Predictions of a model fitted to DFT for possibly hypothetical materials:

- ErMo6Se8 [No. 148]: ML-r²SCAN ΔH_f -0.83 eV/atom
- Zr2PtO6 [No. 164]: ML-r²SCAN ΔH_f -2.57 eV/atom
- Sc2TiSi3 [No. 63]: ML-r²SCAN ΔH_f -0.81 eV/atom
- CaMnZnP2 [No. 156]: ML-r²SCAN ΔH_f -0.92 eV/atom